Machine-learning estimates, not calculations

formula, system, method, remark, result
baddeleyite-type HfO2, substitutional bromine on the oxygen site complexed with a vanadium interstitial defect, ML-HSE06 hybrid DFT, shallow levels aren't counted, transition level above valence band (-1/-2) 5.36 eV
α-Al2O3, complex of C at an O site and a Li_i interstitial, ML-estimated HSE06, -, fixed-charge binding energy (q = 0) 1.06 eV